Machine-learning estimates for possibly hypothetical materials (not calculations).

Q: What does ML-r²SCAN+rVV10 give for Ba2HgS3 (R3c)?
A: The estimated volume deformation potential of the minimum direct band gap is -1.38 eV.

Task: estimate the ML-r²SCAN+U result for Ba5PdO6 (C2/m).
Answer: estimated volume deformation potential of the minimum direct band gap -0.15 eV

Q: What does ML-r2SCAN meta-GGA give for RaZnO2 (Pnma)?
A: The estimated volume deformation potential of the minimum direct band gap is -3.01 eV.

Task: estimate the ML-r²SCAN+rVV10 result for MgBi2Te2S2 (C2).
Answer: estimated volume deformation potential of the minimum direct band gap 2.80 eV